Machine-learning estimates, not calculations

Imma BaAg2(011) on P63/mmc Mg(10-11); ML-estimated r2SCAN+rVV10; W_sep 1.3 J/m²
RbLuO2(10-14) (R-3m)/SnSe(100) (Pnma); ML-estimated r2SCAN+rVV10; W_sep 0.5 J/m²
P4/mbm Hf3Si2(110) on Pnma TiSi(001); ML-estimated r2SCAN+rVV10; W_sep 3.7 J/m²
TaS3(10-2) (P21/m)/AuSn4(110) (Ccce); ML-estimated r2SCAN+rVV10; W_sep 0.4 J/m²
Pnma PtSi(011) on P63/mmc WSe2(0001); ML-estimated r2SCAN+rVV10 (remark: this method failed a lab check: work of separation); W_sep 0.6 J/m²
SrMg(100) (Pm-3m)/Pb2ZrTiO6(100) (I4mm) [perovskite (110)]; ML-estimated r2SCAN+rVV10 (remark: this method failed a lab check: work of separation); W_sep 2.3 J/m²
I41md NbP(101) on Fm-3m ZrO2(111); ML-estimated r2SCAN+rVV10 (remark: this method failed a lab check: work of separation); W_sep 1.3 J/m²
TmMg(110) (Pm-3m)/Pd(110) (Fm-3m); ML-estimated r2SCAN+rVV10; W_sep 4.6 J/m²
MnGa(001) (P4/mmm)/BaTiO3(100) (Amm2); ML-estimated r2SCAN+rVV10 (remark: this method failed a lab check: work of separation); W_sep 2.6 J/m²
PtCoO2(0001) (R-3m)/Ni3Si(110) (Pm-3m); ML-estimated r2SCAN+rVV10; W_sep 5.6 J/m²
Cs2PtC2(11-20) (P-3m1)/CaCrO4(110) (I41/amd); ML-estimated r2SCAN+rVV10; W_sep 0.7 J/m²
Mo(100) (Im-3m)/AlSb(110) (F-43m); ML-estimated r2SCAN+rVV10 (remark: this method failed a lab check: work of separation); W_sep 3 J/m²